Approximate values: calculated results with some random noise added.

For the Au (110)–ML InSe interface, the unrelaxed work of separation W_sep at the approximate r2SCAN+rVV10 level of theory is about 0.3 J/m².
The approximate DFT-r2SCAN number for the barrier to long-range migration in three dimensions of vanadium migration by the interstitial mechanism in BN (F-43m, zinc-blende, charge +2, unpaired electrons: 3) (remark: If the spin changes on the way, to 1 unpaired electrons, the barrier in r2SCAN could be as low as 1.42 eV; If the spin changes on the way, to 1 unpaired electrons, the barrier in HSE06 could be as low as 1.44 eV) is 1.45 eV.
For the transition level ε(-/2-) measured from the VBM for an In-on-Ga substitution neighboring a missing Ga atom (InGa–VGa) in monoclinic Ga2O3 (remark: In_Ga–v_Ga can rearrange into a lower defect), the approximate PBE0 value is 2.32 eV.
The predicted barrier to long-range migration in three dimensions for interstitial He diffusion in In2O3 (indium oxide) (Ia-3, bixbyite, q=0), using approximate DFT-r2SCAN, is 0.48 eV.
We report the approximate DFT-HSE06 transition level ε(3+/2+) measured from the VBM for a B-on-Mg substitution neighboring a missing O atom (BMg–VO) in MgO (magnesium oxide) (remark: B_Mg–v_O can rearrange into a lower defect) as 2.4 eV.
The E_seg relative to the bulk for B for Si in plane 4 (site 2, with 4 Si as neighbours) at a contact of amorphous Ti0.50Si0.50 on Si, sample 10, according to approximate r2SCAN (VASP, relaxed), is -0.20 eV.
With exchange and correlation described by approximate DFT-HSE06, the binding energy Eb (positive if bound) for neutral defects for Mg on Zn's site next to interstitial H in InGaZnO4 (P2/m, an ordered alloy) is 0.61 eV.
The approximate r2SCAN (VASP, relaxed, force limit: 0.01, spin orbit: False) data give the change in electron Schottky barrier height for In substituting for Si in atomic layer 2 of the interface between amorphous Hf0.50Si0.50 and Si (site 4, coordinated by 2 Hf and 4 Si, sample 3) as 0.01 eV.
System: bismuth substituted for germanium or silicon at the interface of Si0.5Ge0.5 grown on Si(110) (1.19 x 10^14 cm^-2) (remark: the alloy is an ordered stand-in); functional: approximate DFT-r2SCAN; solute segregation energy ΔE_seg referenced to a bulk-like site in Si: 0.01 eV.
Here the transition level ε(-/2-) measured from the VBM for a Lu-on-Hf substitution neighboring a W-on-Hf substitution (LuHf–WHf) in monoclinic HfO2 is given by approximate DFT-r2SCAN as 5.24 eV.
System: Y on Hf's site in monoclinic HfO2 (P21/c); functional: approximate DFT-HSE06; transition level ε(0/-) measured down from the CBM: 5.50 eV.
The approximate DFT-r2SCAN number for the binding energy Eb (positive if bound) for Zn_Al′ + V_N• → (Zn_Al–V_N)× of a Zn-on-Al substitution neighboring a missing N atom (ZnAl–VN) in AlN (aluminum nitride) is 1.40 eV.
